Rough figures, taken from calculations and perturbed at random.

For the (Y$_\text{Hf}$–Cu$_\text{i}$) defect complex in monoclinic hafnium oxide, the pairing energy (neutral defects, isolated defects minus complex) at the approximate HSE06 level of theory is 5.1 eV.
For the (Ta$_\text{Hf}$–V$_\text{Hf}$) defect complex in HZO (HfZrO$_{4}$) (Pc, an ordered alloy) (remark: the host may rearrange around Ta_Hf–v_Hf(0); v_Hf(0) can rearrange into a lower defect; the host may rearrange around v_Hf(0); v_Hf can rearrange into a lower defect), the approximate HSE06 pairing energy (neutral defects, isolated defects minus complex) is 3.15 eV.
Approximate HSE06 puts the pairing energy (neutral defects, isolated defects minus complex) for the (Cl$_\text{Te}$–P$_\text{Te}$) defect complex in cadmium telluride (CdTe) at about 2.34 eV.
In the case of the (Hf$_\text{Si}$–H$_\text{i}$) defect complex in α-quartz silica, the pairing energy (neutral defects, isolated defects minus complex) from approximate HSE06 is 0.09 eV.
What does approximate HSE06 give for the pairing energy (neutral defects, isolated defects minus complex) of the (Zn$_\text{Si}$–Co$_\text{i}$) defect complex in silicon (Si)? about 1.9 eV.
With the approximate HSE06 functional, the pairing energy (neutral defects, isolated defects minus complex) for the (Mg$_\text{Ga}$–Ga$_\text{i}$) defect complex in monoclinic gallium oxide works out to about 3.9 eV.
For the (Hf$_\text{Al}$–V$_\text{Al}$) defect complex in sapphire (alumina) (remark: v_Al can rearrange into a lower defect), the approximate HSE06 pairing energy (neutral defects, isolated defects minus complex) is about 6.3 eV.
For the (Be$_\text{Ga}$–Be$_\text{Ga}$) defect complex in gallium arsenide (GaAs), the pairing energy (neutral defects, isolated defects minus complex) at the approximate HSE06 level of theory is -0.2 eV.
Using approximate HSE06, we find that the pairing energy (neutral defects, isolated defects minus complex) for Be on Al's site next to Zn on Al's site in wurtzite AlN (P63mc) is 0.70 eV.
Using approximate HSE06, we find that the pairing energy (neutral defects, isolated defects minus complex) for the (Ca$_\text{Hf}$–In$_\text{Hf}$) defect complex in monoclinic hafnium oxide (P2$_{1}$/c) (remark: the host may rearrange around Ca_Hf–In_Hf(0); the host may rearrange around Ca_Hf(0)) is about 0.8 eV.
